Surrogate-model predictions

Within surrogate HSE, Y on Al's site next to interstitial Fe in α-Al2O3 in R-3c is found to have an Eb for neutral pair from neutral constituents (isolated defects minus complex) of 0.38 eV.
Within surrogate HSE, As migration by the interstitial mechanism in AlN in P63mc (wurtzite, charge +3) is found to have a migration barrier of 1.64 eV.
Within ML-estimated HSE, the (Sn_{Hf} + N_{O}) complex in monoclinic hafnium dioxide in #14 (remark: shallow levels aren't counted) is found to have a transition level (4+/3+) above Ev of 1.08 eV.
Within estimated HSE, the (Si_{Hf} + P_{O}) complex in monoclinic HfZrO₄ (hafnium zirconate) in #7 (an ordered alloy) (remark: shallow levels aren't counted) is found to have a transition level (7+/5+) above Ev of 1.33 eV.
The (V_{O} + Sn_{Zr}) complex in monoclinic zirconium oxide in #14 was studied in ML-estimated HSE (remark: shallow levels aren't counted), where its transition level (0/2−) above Ev equals 4.61 eV.
The (Coᵢ + Be_{Si}) complex in diamond cubic elemental silicon was studied in surrogate HSE, where its Eb for Be_{Si}[2−] + Coᵢ[+] -> (Be_{Si}-Coᵢ)[−] (isolated defects minus complex) equals 1.15 eV.
Within ML-estimated HSE, the (Sn_{Si} + Al_{Si}) complex in zinc-blende carborundum is found to have an Eb for Al_{Si}[−] + Sn_{Si}[0] -> (Al_{Si}-Sn_{Si})[−] (isolated defects minus complex) of -0.05 eV.
Hf on Ga's site next to Na on Ga's site in beta-Ga2O3 in C2/m was studied in ML-HSE, where its Eb for Fermi level in the middle of the gap (isolated defects minus complex) equals 1.02 eV.
The (Sc_{Ga} + Be_{Ga}) complex in zinc-blende gallium monoarsenide in #216 was studied in estimated HSE, where its Eb for Fermi level at the valence band maximum (isolated defects minus complex) equals 0.03 eV.
Within ML-estimated HSE, the (Inᵢ + Al_{Ga}) complex in monoclinic InGaZnO₄ (indium gallium zinc oxide) in #10 (an ordered alloy) is found to have an Eb for Fermi level in the middle of the gap (isolated defects minus complex) of 0.35 eV.
Within surrogate HSE, the (Naᵢ + S_{Ge}) complex in α-germanium (remark: shallow levels aren't counted) is found to have a transition level (+/−) above Ev of 0.72 eV.
The (Nb_{Si} + F_{O}) complex in α-quartz silicon(IV) oxide in #154 was studied in ML-estimated HSE (remark: shallow levels aren't counted), where its acceptor level (0/−) below Ec equals 1.92 eV.